Estimated by a model fitted to DFT

Within surrogate r²SCAN+rVV10, a film of cubic Cs2PbCl6(110) on monoclinic ZrS3(001) is found to have a work of interfacial separation of 0.17 J/m².
Within surrogate r²SCAN+rVV10, Ag(001) on La2SiO5(100) (X1 oxyorthosilicate structure) (remark: this method failed a lab check: a work of adhesion's change between two substrates) is found to have a work of separation (WoS) of 0.76 J/m².
a film of hexagonal Pt2Ge(11-21) on cubic Pd3Sn(111) was studied in surrogate r²SCAN+rVV10, where its work of interfacial separation equals 2.72 J/m².
Within surrogate r²SCAN+rVV10, a film of CsCl-type ThTe(110) on PbFCl-type LaSF(101) (remark: this method failed a lab check: work of separation) is found to have a work of interfacial separation of 1.24 J/m².
P42/mnm TaO2(110) on P21/m Ta2Se3(10-1) was studied in surrogate r²SCAN+rVV10, where its work of interfacial separation equals 0.44 J/m².
Within surrogate r²SCAN+rVV10, a film of B2 TbMg(100) on TaN(10-11) [P-6m2] is found to have a work of interfacial separation of 3.51 J/m².
a film of fluorite-type NiSi2(110) on orthorhombic PtO2(100) was studied in surrogate r²SCAN+rVV10 (remark: this method failed a lab check: work of separation), where its work of interfacial separation equals 4.34 J/m².
I4/mmm Gd2BiO2(001) on P-3m1 BaMg2As2(0001) was studied in surrogate r²SCAN+rVV10 (remark: this method failed a lab check: work of separation), where its work of interfacial separation equals 1.16 J/m².
Within surrogate r²SCAN+rVV10, F-43m CuCl(100) on Fm-3m MgSe(100) is found to have a work of interfacial separation of 0.71 J/m².
CuPd(110)/orthorhombic perovskite-type LaGaO3(100) was studied in surrogate r²SCAN+rVV10 (remark: this method failed a lab check: a work of adhesion's change between two substrates), where its work of separation (WoS) equals 1.45 J/m².
a film of cubic LaMg(111) on cubic PrB6(111) was studied in surrogate r²SCAN+rVV10, where its work of interfacial separation equals 2.3 J/m².
Within surrogate r²SCAN+rVV10, Pm-3m NiAl(110) on Pa-3 CoS2(100) is found to have a work of interfacial separation of 1.63 J/m².
a film of tetragonal Nb4O5(101) on tetragonal SnO2(110) was studied in surrogate r²SCAN+rVV10 (remark: this method failed a lab check: work of separation), where its work of interfacial separation equals 2.22 J/m².
Within surrogate r²SCAN+rVV10, a film of fcc Ag(110) on tetragonal TlInTe2(110) (remark: this method failed a lab check: work of separation) is found to have a work of interfacial separation of 1.17 J/m².
Within surrogate r²SCAN+rVV10, Fd-3m MgCu2(100) on Pm-3m FeNi3(100) is found to have a work of interfacial separation of 3.69 J/m².
Within surrogate r²SCAN+rVV10, a film of cubic LiZn(111) on rhombohedral Ga2O3(01-12) (remark: this method failed a lab check: work of separation) is found to have a work of interfacial separation of 1.74 J/m².
P-43m Cu3VS4(100) on P4/nmm SrTiN2(001) was studied in surrogate r²SCAN+rVV10, where its work of interfacial separation equals 1.32 J/m².
Fm-3m MgSe(100) on Fdd2 Sr3P4(110) was studied in surrogate r²SCAN+rVV10, where its work of interfacial separation equals 0.53 J/m².
Fd-3m YRh2(110) on I-42d CuInS2(110) was studied in surrogate r²SCAN+rVV10 (remark: this method failed a lab check: work of separation), where its work of interfacial separation equals 2.43 J/m².
a film of cubic HoTe(100) on hexagonal Ru2B3(10-10) was studied in surrogate r²SCAN+rVV10, where its work of interfacial separation equals 2.25 J/m².
Within surrogate r²SCAN+rVV10, a film of bcc Nb(100) on orthorhombic Sc2Te3(001) (remark: this method failed a lab check: work of separation) is found to have a work of interfacial separation of 1.63 J/m².
a film of cubic Cu3Au(100) on tetragonal CuBSe2(101) was studied in surrogate r²SCAN+rVV10 (remark: this method failed a lab check: work of separation), where its work of interfacial separation equals 2 J/m².
Within surrogate r²SCAN+rVV10, a film of cubic BaO(100) on orthorhombic SrBi2Ta2O9(100) is found to have a work of interfacial separation of 1.31 J/m².
Within surrogate r²SCAN+rVV10, a film of cubic YN(100) on cubic LiBr(100) is found to have a work of interfacial separation of 0.41 J/m².
a film of tetragonal Hf2Si(211) on fcc Co(110) was studied in surrogate r²SCAN+rVV10, where its work of interfacial separation equals 3.91 J/m².
Within surrogate r²SCAN+rVV10, a film of L12 ThRh3(111) on trigonal Ho2O2Se(0001) (remark: this method failed a lab check: work of separation) is found to have a work of interfacial separation of 1.6 J/m².
Within surrogate r²SCAN+rVV10, a film of orthorhombic NiSi(001) on rhombohedral GaF3(01-12) (remark: this method failed a lab check: work of separation) is found to have a work of interfacial separation of 1.06 J/m².
a film of orthorhombic ZrSi(010) on monoclinic Ga2O3(100) was studied in surrogate r²SCAN+rVV10 (remark: this method failed a lab check: work of separation), where its work of interfacial separation equals 0.47 J/m².
Within surrogate r²SCAN+rVV10, P63/mcm Zr5Al3C(10-10) on P21/c Pd7Se2(001) is found to have a work of interfacial separation of 3.92 J/m².
a film of cubic ZnAl2O4(110) on orthorhombic Sr2Ta2O7(010) was studied in surrogate r²SCAN+rVV10, where its work of interfacial separation equals 1.16 J/m².
I4/mcm Ir3Si(101) on Pna21 ZnSiN2(100) was studied in surrogate r²SCAN+rVV10 (remark: this method failed a lab check: work of separation), where its work of interfacial separation equals 2.7 J/m².
a film of tetragonal CuAl2(110) on orthorhombic Ag2BaSnSe4(010) was studied in surrogate r²SCAN+rVV10 (remark: this method failed a lab check: work of separation), where its work of interfacial separation equals 1.05 J/m².